A fitted model's guesses for real and hypothetical materials.

| formula | functional | remark | result |
|---|---|---|---|
| Si covered by a-Si0.6Ti0.4O1.71N0.19 | ML-r²SCAN with hybrid band edges | a learned potential made the glass; this method failed a lab check | conduction-edge offset (Si0.6Ti0.4O1.71N0.19 relative to Si) 0.96 eV |
| GaN covered by a-Ho0.6Hf0.4O1.7 | ML-r²SCAN with hybrid band edges | a learned potential made the glass; this method failed a lab check; 4f levels left out | conduction-edge offset (Ho0.6Hf0.4O1.7 relative to GaN) 1.62 eV |
| amorphous Zr0.7Mg0.3O1.7 on Ge | ML-r²SCAN with hybrid band edges | a learned potential made the glass; this method failed a lab check | conduction-edge offset (Zr0.7Mg0.3O1.7 relative to Ge) 2.43 eV |
| GaAs covered by a-Ti0.6Si0.4O2 | ML-r²SCAN with hybrid band edges | a learned potential made the glass; this method failed a lab check | conduction-edge offset (Ti0.6Si0.4O2 relative to GaAs) 1.27 eV |
| InAlAs2 covered by a-La0.7Nb0.3O1.8 | ML-r²SCAN with hybrid band edges | a learned potential made the glass; this method failed a lab check | conduction-edge offset (La0.7Nb0.3O1.8 relative to InAlAs2) 1.58 eV |
| amorphous Tb0.6Nb0.4O1.9 on 4H-SiC | ML-r²SCAN with hybrid band edges | a learned potential made the glass; this method failed a lab check; 4f levels left out | conduction-edge offset (Tb0.6Nb0.4O1.9 relative to 4H-SiC) -0.19 eV |
| amorphous Si1O1.22N0.52 on Ge | ML-r²SCAN with hybrid band edges, after melting in r²SCAN | this method failed a lab check | conduction-edge offset (Si1O1.22N0.52 relative to Ge) 3.77 eV |
| 4H-SiC covered by a-Si0.8Tm0.2O1.9 | ML-r²SCAN with hybrid band edges | a learned potential made the glass; this method failed a lab check; 4f levels left out | conduction-edge offset (Si0.8Tm0.2O1.9 relative to 4H-SiC) 2.33 eV |